- cadmium gallate (I4_1/amd): ML-r2SCAN+U elastic constant C11 270 GPa